Surrogate-model predictions

ML-estimated r²SCAN+rVV10 gives a bcc Na(100)/tetragonal CrO2(110) stack a work of separation of 2.06 J/m^2.
ML-estimated r²SCAN+rVV10 gives Fm-3m InTe(100) on I4/mcm Fe2B(101) a work of separation of 1.61 J/m^2.
ML-estimated r²SCAN+rVV10 predicts that a tetragonal Pt3Ge(112)/hexagonal Hf5Al3N(10-10) stack has a work of separation of 4.75 J/m^2.
ML-estimated r²SCAN+rVV10 gives a tetragonal MoSi2(001)/cubic KZnF3(100) stack (remark: this method failed a lab check: work of separation) a work of separation of 1.06 J/m^2.
ML-estimated r²SCAN+rVV10 predicts that a β-BeO2H2(011)/cubic CaS(100) stack has a work of separation of 0.38 J/m^2.
ML-estimated r²SCAN+rVV10 gives a tetragonal Nb5Te4(110)/orthorhombic IrGe(011) stack a work of separation of 1.25 J/m^2.
ML-estimated r²SCAN+rVV10 predicts that a monoclinic NbSe3(001)/rhombohedral NaTlO2(10-14) stack (remark: this method failed a lab check: work of separation) has a work of separation of 0.32 J/m^2.
ML-estimated r²SCAN+rVV10 gives a cubic AlSb(100)/stannite Cu2CdSnTe4(001) stack a work of separation of 1.6 J/m^2.